The following values are all machine-learning estimates of the named functional's results, rather than calculations or measurements. Some random noise has been added.

We consider Te at a substitutional site next to W at an interstitial site in diamond-cubic germanium, for which the ML-estimated HSE06 Eb (energy released on pairing) for neutral defects is 0.8 eV.
For the complex formed by Li at a substitutional site and the S interstitial in silicon-I, the ML-estimated HSE06 pairing energy (positive if bound) for neutral defects is 3.4 eV.
Using ML-estimated HSE06, we find that the pairing energy for neutral pair from neutral constituents (positive means attraction) for interstitial C next to interstitial Cu in zinc-blende SiGe (F-43m, an ordered alloy) is 1.15 eV.
Estimated cumulative binding energy for a vacancy with three C and one Ga on neighbouring lattice sites in diamond cubic elemental silicon (remark: all defects neutral) (ML-estimated HSE06): 3.10 eV.
Using ML-estimated HSE06, we find that the capture energy (drop in energy on adding one neutral interstitial to the neutral cluster) for lithium at an interstitial site held at a dopant-vacancy complex of composition SV in Ge is about 1.7 eV.
The entry for the complex formed by scandium on a lattice site and vanadium on a lattice site in diamond cubic Si records the ML-estimated HSE06 binding energy (positive if they attract) (between neutral defects) as 3.1 eV.
